Fe2AlCrO6 (space group R3) was studied in ML-HSE06, where its R (below E_g) equals 0.148. ZnS2O6 (space group Cc) was studied in ML-r²SCAN+U and PBEsol+U, where its R (below E_g) equals 0.0600. Within ML-HSE06, RuZrCl3 (space group C2/c) is found to have a R (below E_g) of 0.180. Within ML-HSE06, Mg2Zn3As2O2 (space group I4/mmm) is found to have a R (below E_g) of 0.250. CaAl2Ge4O12 (space group P321) was studied in ML-HSE06, where its R (below E_g) equals 0.073. LiVO3 (space group P21/c) was studied in ML-r²SCAN, where its R (below E_g) equals 0.096. CrSeI (space group P-3m1) was studied in ML-r²SCAN and r²SCAN+rVV10, where its R (below E_g) equals 0.238. Within ML-r²SCAN, CsPF4 (space group P2_1) is found to have a R (below E_g) of 0.0328.